Approximate values from a learned model for possibly hypothetical materials (not calculations):

* ZnBeTe2(11-20) slab (No. 160): ML-DFT (r2SCAN) IP 5.45 eV